Formula & Functional & Remark & Result \\
\hline
film of Mg$_{0.6}$Zr$_{0.4}$O$_{1.4}$ on 4H-SiC & ML-r²SCAN with hybrid band edges & a learned potential made the glass; this method failed a lab check & CBO (Mg$_{0.6}$Zr$_{0.4}$O$_{1.4}$ relative to 4H-SiC) 0.46 eV \\
film of Ti$_{0.9}$Fe$_{0.1}$O$_{1.95}$ on monolayer MoS$_{2}$ & ML-r²SCAN with hybrid band edges & a learned potential made the glass; this method failed a lab check & CBO (Ti$_{0.9}$Fe$_{0.1}$O$_{1.95}$ relative to MoS$_{2}$) 0.45 eV \\
film of BeHfO$_{3}$ on Si & ML-r²SCAN with hybrid band edges & a learned potential made the glass; this method failed a lab check & CBO (BeHfO$_{3}$ relative to Si) 1.87 eV \\
film of Ga$_{0.9}$Ba$_{0.1}$O$_{1.45}$ on 4H-SiC & ML-r²SCAN with hybrid band edges & a learned potential made the glass; this method failed a lab check & CBO (Ga$_{0.9}$Ba$_{0.1}$O$_{1.45}$ relative to 4H-SiC) -0.83 eV \\
film of Zn$_{0.6}$Dy$_{0.4}$O$_{0.87}$N$_{0.22}$ on monolayer WS$_{2}$ & ML-r²SCAN with hybrid band edges & a learned potential made the glass; this method failed a lab check; 4f levels left out & CBO (Zn$_{0.6}$Dy$_{0.4}$O$_{0.87}$N$_{0.22}$ relative to WS$_{2}$) 1.35 eV \\
amorphous Nb0.8Zr0.2O2.4 on 4H-SiC & ML-r²SCAN with hybrid band edges & a learned potential made the glass; this method failed a lab check & CBO (Nb$_{0.8}$Zr$_{0.2}$O$_{2.4}$ relative to 4H-SiC) -0.16 eV \\
film of Al$_{0.8}$Nb$_{0.2}$O$_{1.7}$ on monolayer MoS$_{2}$ & ML-r²SCAN with hybrid band edges & a learned potential made the glass; this method failed a lab check & CBO (Al$_{0.8}$Nb$_{0.2}$O$_{1.7}$ relative to MoS$_{2}$) 1.55 eV \\
amorphous Zr0.9Al0.1O1.95 on InP & ML-r²SCAN with hybrid band edges & a learned potential made the glass; this method failed a lab check & CBO (Zr$_{0.9}$Al$_{0.1}$O$_{1.95}$ relative to InP) 2.18 eV \\
film of Sr$_{0.6}$Zr$_{0.4}$O$_{1.4}$ on 3C-SiC & ML-r²SCAN with hybrid band edges & a learned potential made the glass; this method failed a lab check & CBO (Sr$_{0.6}$Zr$_{0.4}$O$_{1.4}$ relative to 3C-SiC) 2.62 eV \\
film of Nd$_{2}$Si$_{2}$O$_{7}$ on GaN & ML-r²SCAN with hybrid band edges & a learned potential made the glass; this method failed a lab check; 4f levels left out & CBO (Nd$_{2}$Si$_{2}$O$_{7}$ relative to GaN) 2.67 eV \\
film of Zr$_{0.9}$Tb$_{0.1}$O$_{1.95}$ on InP & ML-r²SCAN with hybrid band edges & a learned potential made the glass; this method failed a lab check; 4f levels left out & CBO (Zr$_{0.9}$Tb$_{0.1}$O$_{1.95}$ relative to InP) 2.13 eV \\
film of Ac$_{2}$O$_{3}$ on 4H-SiC & ML-r²SCAN with hybrid band edges & a learned potential made the glass; this method failed a lab check & CBO (Ac$_{2}$O$_{3}$ relative to 4H-SiC) -0.22 eV \\
amorphous Ta0.8Sn0.2O2.4 on monolayer MoTe2 & ML-r²SCAN with hybrid band edges & a learned potential made the glass; this method failed a lab check & CBO (Ta$_{0.8}$Sn$_{0.2}$O$_{2.4}$ relative to MoTe$_{2}$) 0.44 eV \\
film of Ga$_{0.7}$La$_{0.3}$O$_{1.3}$ on 4H-SiC & ML-r²SCAN with hybrid band edges & a learned potential made the glass; this method failed a lab check & CBO (Ga$_{0.7}$La$_{0.3}$O$_{1.3}$ relative to 4H-SiC) -0.38 eV \\
film of Si$_{0.9}$In$_{0.1}$O$_{1.95}$ on GaN & ML-r²SCAN with hybrid band edges & a learned potential made the glass; this method failed a lab check & CBO (Si$_{0.9}$In$_{0.1}$O$_{1.95}$ relative to GaN) 2.45 eV \\
film of Nb$_{0.7}$Ti$_{0.3}$O$_{2.35}$ on 4H-SiC & ML-r²SCAN with hybrid band edges & a learned potential made the glass; this method failed a lab check & CBO (Nb$_{0.7}$Ti$_{0.3}$O$_{2.35}$ relative to 4H-SiC) -0.22 eV \\
film of Zr$_{0.7}$P$_{0.3}$O$_{1.31}$N$_{0.56}$ on Si & ML-r²SCAN with hybrid band edges & a learned potential made the glass; this method failed a lab check & CBO (Zr$_{0.7}$P$_{0.3}$O$_{1.31}$N$_{0.56}$ relative to Si) 1.09 eV \\
film of AlNdO$_{3}$ on monolayer MoSe$_{2}$ & ML-r²SCAN with hybrid band edges & a learned potential made the glass; this method failed a lab check; 4f levels left out & CBO (AlNdO$_{3}$ relative to MoSe$_{2}$) 2.83 eV \\
film of Be$_{0.8}$Si$_{0.2}$O$_{1.2}$ on GaAs & ML-r²SCAN with hybrid band edges & a learned potential made the glass; this method failed a lab check & CBO (Be$_{0.8}$Si$_{0.2}$O$_{1.2}$ relative to GaAs) 3.39 eV \\
film of Si$_{0.9}$Al$_{0.1}$O$_{1.95}$ on Si$_{3}$Ge & ML-r²SCAN with hybrid band edges, after melting in r²SCAN & this method failed a lab check & CBO (Si$_{0.9}$Al$_{0.1}$O$_{1.95}$ relative to Si$_{3}$Ge) 3.35 eV \\
film of Tm$_{0.9}$Ba$_{0.1}$O$_{1.45}$ on Si & ML-r²SCAN with hybrid band edges & a learned potential made the glass; this method failed a lab check; 4f levels left out & CBO (Tm$_{0.9}$Ba$_{0.1}$O$_{1.45}$ relative to Si) 1.60 eV \\
film of Si$_{0.7}$Ho$_{0.3}$O$_{1.13}$N$_{0.48}$ on 4H-SiC & ML-r²SCAN with hybrid band edges & a learned potential made the glass; this method failed a lab check; 4f levels left out & CBO (Si$_{0.7}$Ho$_{0.3}$O$_{1.13}$N$_{0.48}$ relative to 4H-SiC) 1.74 eV \\
film of AlYO$_{3}$ on GaN & ML-r²SCAN with hybrid band edges & a learned potential made the glass; this method failed a lab check & CBO (AlYO$_{3}$ relative to GaN) 1.90 eV \\
amorphous B0.7Ca0.3O1.35 on monolayer WS2 & ML-r²SCAN with hybrid band edges & a learned potential made the glass; this method failed a lab check & CBO (B$_{0.7}$Ca$_{0.3}$O$_{1.35}$ relative to WS$_{2}$) 3.03 eV \\